Machine-learning estimates, not calculations

Ca₄As₂O(001) (I4/mmm) deposited on BaSiF₆(101̄0) (R3̄m) by surrogate r2SCAN+rVV10 => ideal work of separation (W_sep) 0.34 J m⁻²
YOF(0001) (R3̄m) deposited on TeO₂(110) (P4₁2₁2) by surrogate r2SCAN+rVV10 => ideal work of separation (W_sep) 0.48 J m⁻²